Surrogate-model predictions

With surrogate HSE06, we obtain for one Cl atom in place of a host S atom adjacent to one Ni atom in an interstitial position in zinc-blende ZnS [F-43m] a binding energy of the pair in charge state -1 of 0.14 eV.
Calculations on the first-neighbour pair formed by the Sb-on-Si substitution and a vacant Si site in alpha-quartz SiO2 with ML-predicted HSE06 yield a fixed-charge binding energy for Sb_Si(-1) + v_Si(-4) → Sb_Si–v_Si(-5) of -0.43 eV.
With ML-HSE06, we obtain for a vacancy on the Zn sublattice next to the Al_Zn substitutional defect in sphalerite ZnSe a binding energy (positive if they attract) (Al_Zn(+1) + v_Zn(0) → Al_Zn–v_Zn(+1)) of 0.3 eV.
With surrogate HSE06, we obtain for Y on B's site next to interstitial O in h-BN [P63/mmc] a binding energy (positive if they attract) (Y_B(0) + O_i(-2) → Y_B–O_i(-2)) of 1.86 eV.